Q: What does ML-r2SCAN+rVV10 give for AlInN2 (010) [wurtzite (10-10)] deposited on Mg2Si (110) (remark: this method failed a lab check)?
A: The work of separation is 1.85 J/m^2.

Task: estimate the ML-r2SCAN+rVV10 result for Pnma PtSi(100) on P6/mmm YCu5(0001) (remark: this method failed a lab check).
Answer: work of separation 3.47 J/m^2

Q: What does ML-r2SCAN+rVV10 give for I-42d ZnSnP2(100) on Cmce LaOS(201) (remark: this method failed a lab check)?
A: The work of separation is 0.84 J/m^2.

Q: What does ML-r2SCAN+rVV10 give for rhombohedral Ga2O3 (01-12) deposited on YB2 (10-11) (remark: this method failed a lab check)?
A: The work of separation is 2.53 J/m^2.

Task: estimate the ML-r2SCAN+rVV10 result for Al4C3 (0001) deposited on Fe4N (110) (remark: this method failed a lab check).
Answer: work of separation 2.53 J/m^2

Task: estimate the ML-r2SCAN+rVV10 result for AuSn (0001) deposited on As2SiO5 (100) [Cmc21] (remark: this method failed a lab check).
Answer: work of separation 0.36 J/m^2

Task: estimate the ML-r2SCAN+rVV10 result for AlInAs2 (001) [zincblende (100)] deposited on HgCdO2 (100) (remark: this method failed a lab check).
Answer: work of separation 0.90 J/m^2

Q: What does ML-r2SCAN+rVV10 give for MgO2H2 (0001) deposited on ZnSe (100) (remark: this method failed a lab check)?
A: The work of separation is 0.50 J/m^2.

Q: What does ML-r2SCAN+rVV10 give for P-4m2 Si3Ge(210) [diamond structure (310)] on R-3m RbDyS2(0001) (remark: this method failed a lab check)?
A: The work of separation is 0.34 J/m^2.

Q: What does ML-r2SCAN+rVV10 give for I4/mmm Hf3Te2(001) on P21/c Ag2SiS3(001) (remark: this method failed a lab check)?
A: The work of separation is 0.38 J/m^2.

Task: estimate the ML-r2SCAN+rVV10 result for R32 Ni3Se2(10-11) on P41212 TeO2(100) (remark: this method failed a lab check).
Answer: work of separation 0.39 J/m^2

Task: estimate the ML-r2SCAN+rVV10 result for F-43m BAs(110) on Pm-3m K3AuO(110) (remark: this method failed a lab check).
Answer: work of separation 0.47 J/m^2